Learned estimates of DFT results for possibly hypothetical materials.

Crystal  Symmetry  Theory  Drude plasma frequency [eV]
tetragonal SrOTeS2  P4/nmm, no. 129  ML-r2SCAN meta-GGA  4.0
hexagonal Zr3Co3Ge2Si  P-62m, no. 189  ML-r2SCAN meta-GGA  2.2
tetragonal La8Tb2CoNi2Pd  P4/nmm, no. 129  ML-r2SCAN meta-GGA  2.8
tetragonal NiRu4Al  P4/mmm, no. 123  ML-r2SCAN meta-GGA  4.6
hexagonal Ta3C2As  P6_3/mmc, no. 194  ML-r2SCAN meta-GGA  4.4
orthorhombic Sc2PdSi3  Fmmm, no. 69  ML-r2SCAN meta-GGA  3.2
La3Co4B4N3  I4/mmm  ML-r2SCAN meta-GGA  2.5
tetragonal Zr2Cu4As5  I4/mmm, no. 139  ML-r2SCAN meta-GGA  4.0
tetragonal Al3In2Ge4Pd6  P4/nmm, no. 129  ML-r2SCAN meta-GGA  5.0
Co2RhZn8  Immm  ML-r2SCAN meta-GGA  3.3
trigonal Pt2Fe3  P-3m1, no. 164  ML-r2SCAN meta-GGA  6.2
tetragonal Y2GaN  P4/mmm, no. 123  ML-r2SCAN meta-GGA  4.1
Sc5In  P-62c  ML-r2SCAN meta-GGA  2.1
monoclinic SrAu4Sn12  Cm, no. 8  ML-r2SCAN meta-GGA  3.3
tetragonal Mg2TiRh5B2  P4/mbm, no. 127  ML-r2SCAN meta-GGA  3.5
orthorhombic Sr4Zr4ZnIn2Au5  Pmm2, no. 25  ML-r2SCAN meta-GGA  2.2